Surrogate-model predictions for materials that may not exist (not calculations).

When rhombohedral Y2Te2Se in R-3m is calculated with ML-HSE, the high-frequency relative permittivity is 7.3.

When Na3PaF8 in I4/mmm is calculated with ML-r²SCAN, the high-frequency relative permittivity is 2.2.

We ran ML-r²SCAN on Ca2Sb2O2S3 in C2/m and found that its high-frequency relative permittivity is 9.

When orthorhombic BiLuO3 in Pnma is calculated with ML-HSE, the high-frequency relative permittivity is 5.0.

We ran ML-r²SCAN+U and HSE06 on rhombohedral LiFePb2O6 in R-3 and found that its high-frequency relative permittivity is 5.1.

We ran ML-r²SCAN on CuCr2InS4 in Pmn21 and found that its high-frequency relative permittivity is 10.

When triclinic Sn7Sc3Ca14BSe27 in P-1 is calculated with ML-HSE, the high-frequency relative permittivity is 7.9.

We ran ML-r²SCAN and r²SCAN+rVV10 on orthorhombic TiCa2Se4 in Pnma and found that its high-frequency relative permittivity is 5.2.

When trigonal Bi2O2Te (bismuth oxytelluride) in P-3m1 is calculated with ML-r²SCAN, the high-frequency relative permittivity is 14.

When Sr6Ca4Si3Ge2O20 in P1 is calculated with ML-HSE, the high-frequency relative permittivity is 3.0.

We ran ML-r²SCANh on monoclinic BiSbS2O6 in Cm and found that its high-frequency relative permittivity is 4.1.

When tetragonal CrNa2CsO4 in I-42m is calculated with ML-HSE06, on the structure from r²SCAN+U, the high-frequency relative permittivity is 2.8.

When tetragonal La3As2O7Br in P4_2/mnm is calculated with ML-r²SCAN, the high-frequency relative permittivity is 4.1.

We ran ML-r²SCAN on trigonal RuRb3O5 in P3_121 and found that its r2SCAN-calculated ε_inf is 3.5.

When cubic TaAlPb2O6 in Fm-3m is calculated with ML-r²SCAN, the r2SCAN-calculated ε_inf is 5.9.

We ran ML-r²SCAN+U+rVV10 and HSE06 on rhombohedral FeRbH4P4O14 in R3m and found that its high-frequency relative permittivity is 2.5.

We ran ML-r²SCAN on Y7Mo2W3N17 in P4122 and found that its r2SCAN-calculated ε_inf is 7.8.

We ran ML-r²SCAN on Sr4TaAlN5 in Pnn2 and found that its high-frequency relative permittivity is 6.2.

We ran ML-r²SCAN on MgBeAl3BO8 in Pmn21 and found that its r2SCAN-calculated ε_inf is 2.9.

We ran ML-r²SCAN on Zr2Sc3AlSb5Pt2Au3 in I-42d and found that its high-frequency relative permittivity is 20.

When tetragonal SrSe2 in I4/mcm is calculated with ML-r²SCAN and r²SCAN+rVV10, the high-frequency relative permittivity is 6.2.

When monoclinic Co6Cd2Be3Ge2P12O48 in Cc is calculated with ML-r²SCAN+U and HSE06, the high-frequency relative permittivity is 3.2.

When Pb2CuO2Br2 in I4/mmm is calculated with ML-r²SCAN and HSE06, the high-frequency relative permittivity is 5.6.

We ran ML-r²SCAN on high-temperature WLa2O6 and found that its r2SCAN-calculated ε_inf is 4.4.

When CsDyMgSe3 in Cmcm is calculated with ML-r²SCAN, the r2SCAN-calculated ε_inf is 4.6.

We ran ML-r²SCAN on triclinic GaInMgTeS3 in P1 and found that its high-frequency relative permittivity is 5.6.

When Ca3Ga3TaSi2Se14 in P321 is calculated with ML-r²SCAN, the high-frequency relative permittivity is 7.1.

We ran ML-r²SCAN0 on Zn2IBr5 in C2/c and found that its high-frequency relative permittivity is 3.4.

When monoclinic YNi2SbO6 in P2_1/c is calculated with ML-HSE, the high-frequency relative permittivity is 4.1.

We ran ML-r²SCAN on rhombohedral FrRbCl2O8 in R-3m and found that its high-frequency relative permittivity is 2.2.

We ran ML-HSE on rhombohedral RhSiS3 in R-3 and found that its high-frequency relative permittivity is 8.

We ran ML-r²SCAN on triclinic Mg2CrGeBi2O10 in P-1 and found that its high-frequency relative permittivity is 4.8.